Values estimated by a neural network for possibly hypothetical materials (not simulated directly).

ML-r2SCAN+rVV10 run on Li2HgPaBr8 (space group P2/m) finished: hole eff. mass = 19.3 m_0
ML-DFT (r2SCAN) run on Ag2HfS3 (space group C2/m, No. 12) finished: hole eff. mass = 0.93 m_0
ML-DFT (r2SCAN) run on Mg3InSb3 (space group Pnma, No. 62) finished: hole eff. mass = 0.34 m_0
ML-r2SCAN+U+rVV10 run on VS2F5 (space group P-1, No. 2) finished: hole eff. mass = 2.34 m_0
ML-DFT (r2SCAN) run on ordered Ba0.6Ca0.4O (space group P1, No. 1) finished: hole eff. mass = 2.34 m_0
ML-r2SCAN+rVV10 run on Rb6Ac4LaGdS12 (space group P-1, No. 2) finished: hole eff. mass = 2.93 m_0
ML-DFT (r2SCAN) run on CaCu2NiF8 (space group C2/m, No. 12) finished: hole eff. mass = 14.2 m_0
ML-DFT (r2SCAN) run on Cs3Ga3CuAt15Pt2 (space group P3) finished: hole eff. mass = 3.4 m_0
ML-DFT (r2SCAN) run on CuZnAs2O7 (space group P2_1/c, No. 14) finished: hole eff. mass = 12.3 m_0
ML-HSE06 with spin-orbit coupling where it matters, averaged at 300 K, over all directions run on Te3Se9S3IBr4 (space group P-1, No. 2) finished: average effective mass of holes with the HSE06 hybrid functional = 2.02 m_0
ML-r2SCAN+rVV10 run on KRb2Zn6In4P9 (space group P-1, No. 2) finished: hole eff. mass = 0.65 m_0
ML-r2SCAN+U+rVV10 run on Na2CdMnCl6 (space group Fm-3m, No. 225) finished: hole eff. mass = 1.44 m_0
ML-r2SCAN+U run on CaTiO(VO4) (space group P2_1, No. 4) finished: hole eff. mass = 7.2 m_0
ML-r2SCAN+rVV10, averaged at 300 K run on lead pyrotantalate (space group C2, No. 5) finished: average hole effective mass = 1.42 m_0
ML-r2SCAN+rVV10 run on Rb5Sb5Se12 (space group P-4) finished: hole eff. mass = 3.3 m_0
ML-r2SCAN+rVV10 run on KNa2Sb3P6O24 (space group P1, No. 1) finished: hole eff. mass = 8.9 m_0